Formula; Symmetry; System; Functional; Remark; Result
Ag(001) on TiN(110) (rock salt structure); -; -; ML-r2SCAN+rVV10; this method failed a lab check; work of interfacial separation per unit area 1.98 J/m^2
Y10Co3Cu15Se18; No. 65; -; ML-r²SCAN; -; shear modulus G 39.5 GPa
AgPd4Al; No. 123; -; ML-r²SCAN; -; enthalpy of formation -0.44 eV atom⁻¹
interface between Fe(110) and VC(110); -; -; ML-r2SCAN+rVV10; this method failed a lab check; work of interfacial separation per unit area 5.05 J/m^2
amorphous Sb56Ti44; -; -; ML-r2SCAN with HSE06's shift; "a learned potential made the glass; this method failed a lab check"; estimated Tauc gap energy ET 1.71 eV
KMo2(PO4)3; No. 60; -; ML-r2SCAN+U; -; bulk elastic modulus 66 GPa
Sr2CrN3; P-1; Cr vacancy, in the growth that favours it most; ML-r2SCAN with HSE06 band edges; further charges may be stable; formation energy (EF = Eg/2) 3.66 eV
RhF3 (rhodium trifluoride); No. 167; fluorine-site selenium; ML-HSE; further charges may be stable; trap level Et − Ev (1+/0) 0.83 eV
TiPdPb; Pnma; (012) surface; ML-r2SCAN+D4; -; γ_surf 1.23 J/m^2
Mn2Pd8Al; C2/m; (20-1) surface; ML-r²SCAN; -; γ_surf 1.67 J/m^2
a-Si18As12S70; -; -; ML-r2SCAN+D3; a learned potential made the glass; estimated band gap excluding tail states 2.61 eV
Ti6CuC4; No. 63; Cu_Ti + Ti_Cu antisite pair, charge: 0; ML-r²SCAN; -; antisite pair formation energy (nearby sites) 3.15 eV
Ba2AgSb; No. 225; antimony-site germanium, in the growth that favours it most; ML-r2SCAN+rVV10 with HSE06 band edges; further charges may be stable; formation energy (EF = Eg/2) 0.30 eV
KYTlAgCl6; No. 99; -; ML-r2SCAN+rVV10; -; shear modulus G 8.0 GPa
Co10Rh3Si30; No. 166; (0001) face; ML-RPBE; -; RPBE adsorption energy of N 0.54 eV
Sr2Au3AlSn4; No. 115; -; ML-r²SCAN; -; estimated VBM–CBM gap 0.00 eV